ordered MgSe0.75S0.25 (Pmn21, orthorhombic), B_i defect / an ML model of the study of a defect (r²SCAN, against HSE06's band edges) (remark: further charges may be stable) / defect's formation energy in mid-gap, under the growth that favours it: 4.28 eV
B10H19NO (P21, monoclinic) / ML-hybrid DFT (HSE06) / estimated band gap: 6.38 eV
BaSi/AlN(000-1) stack / ML-r²SCAN with HSE06 band edges (remark: this method failed a lab check) / electron barrier: 3.01 eV
amorphous 84.4SiO2–11.6B2O3–4La2O3 (mol%) / ML-r²SCAN+rVV10 (remark: a learned potential made the glass) / Young's modulus: 54 GPa
K7Na2LiTe (P3m1) / ML-DFT (r2SCAN) / formation energy: -0.30 eV/atom
amorphous Si0.68Al0.26Ca0.06O1.272N0.359 / ML-DFT (r2SCAN) (remark: a learned potential made the glass) / static dielectric constant: 6.40
amorphous Mg6Se94 / ML-r²SCAN with HSE06's shift (remark: a learned potential made the glass; this method failed a lab check) / estimated Tauc gap: 1.46 eV
In0.5Ga0.5As0.5625P0.4375/Ge heterojunction on a (001) InP substrate / ML-HSE06 + SOC (remark: this method failed a lab check) / electron barrier from the first layer into the second: -0.11 eV
Cs2Al2P2O7(1 0 0) surface (P1, triclinic), from the bulk band edges / ML-hybrid DFT (HSE06) / ionization potential: 5.71 eV
amorphous Zn69Ag31 oxide / ML-r²SCAN+rVV10 (remark: a learned potential made the glass) / density: 6.25 g/cm³
CuAuGa2Te2Se2 (C2, monoclinic) / ML-r²SCAN+rVV10 / formation energy: -0.33 eV/atom
Ba4Ra2Tb3Sb3O18 (P1, triclinic) / ML-DFT (r2SCAN) / electronic permittivity: 3.99
monolayer PbI2 on NbN(100) / ML-r²SCAN+rVV10 / unrelaxed work of separation: 1.02 J/m²
ordered Zn0.6Hg0.4S (Pmn21, orthorhombic) / ML-r²SCAN+rVV10 / formation energy: -0.64 eV/atom
YMo16O44(-2 1 2) surface (P1, triclinic), from the bulk band edges / ML-hybrid DFT (HSE06) / ionization potential: 6.62 eV
Al(111) on MgSiN2(010) (β-NaFeO2 structure) / ML-r²SCAN+rVV10 (remark: this method failed a lab check) / work of separation: 1.76 J/m²
BaCaNI (R-3m, rhombohedral) / ML-hybrid DFT (HSE06) / estimated band gap: 2.46 eV
Ca3Au2Ge4 (Aea2, orthorhombic) / ML-DFT (r2SCAN) / shear modulus: 32.8 GPa
molybdenum(V) sulfide(2 0 1) surface (C2/m, monoclinic), from the bulk band edges / ML-DFT (r2SCAN) / ionization potential: 5.45 eV
SrV2F12 (C2) / ML-hybrid DFT (HSE06) / estimated band gap: 5.08 eV
monolayer TiS3 supported on Cd(0001) / ML-r²SCAN+rVV10 with HSE06 band edges (remark: this method failed a lab check) / electron barrier: 0.17 eV
LaPt2GaAl (P4/nmm, tetragonal) / ML-DFT (r2SCAN) / resistivity at 300 K: 55 μΩ cm
zinc (I41/amd, tetragonal), dilute Ga impurity / ML-DFT (r2SCAN) / heat of solution from its element: 0.16 eV
R3m GeTe(11-20) on top of I-4 ZnIn2Se4(100) / ML-r²SCAN+rVV10 with HSE06 band edges / valence offset (film less substrate): 1.55 eV